Estimates, from a fitted model

# ML-estimated volume per atom [Å³]; ML-estimated melting point [K]; ML-estimated Young's modulus [GPa]; ML-estimated maximum zone-centre phonon frequency [cm⁻¹]; ML-estimated shear modulus [gigapascals]
C6Y 10.10 2100 249 1680 102
Ca4MgB4H6C2S18 18.00 870 39.5 2091 15.4
Nb0.7Ta0.3BO4 8.95 1700 375 1076 149
MnNbO8Sr4 14.04 2100 170 713 69
AgBiNa2 27.2 780 30.0 194 11.6
KEuBr3 36.0 930 23.2 163 8.9
FeK2O7P2 (P-42_1m) 14.94 1100 55 1163 22.1
BiH5CPO4Cl 12.16 620 30.6 3006 12.1
Cs2Fe2K4Se5 33.7 1000 22.3 273 8.3
Bi2CuTb 24.3 1200 65 156 24.3
O4Se4SiY4 18.61 1900 104 774 40.9
Sc0.88V0.12N0.87O0.11 11.47 2400 309 682 123
H6AuZr3SIN2 14.91 1100 57 1955 22.6
H2Hf4OS 13.52 2000 203 995 83
Re2CuH8O12 10.77 610 36.5 2909 14.1
Ba3HoO6Rh 16.00 2000 135 588 52
As3LiO9Sr 12.98 1200 91 983 35.5
Ga3H4 13.69 380 40.1 2061 16.1
Br6C2MgNa2 26.4 550 19.5 983 7.7
Zn0.9899Al0.0101O 12.02 2100 118 567 44.8
CaMnO6Se2 (C2/c) 14.52 1100 64 832 25.7
CaSiP2 21.2 1600 78 516 30.7
Gd3Nd6O34TaW6 13.37 2000 144 887 56
Nd4Br2O5 (P21) 18.59 2000 99 534 38.9